Surrogate-model predictions

ML-r2SCAN+rVV10 gives P4mm BaTiO3(100) on P42/nmc Zn3P2(001) a W<sub>sep</sub> of 0.97 J/m^2. ML-r2SCAN+rVV10 predicts that P4/mmm MnPt(110) on Fd-3m YIr2(110) has a W<sub>sep</sub> of 3.92 J/m^2.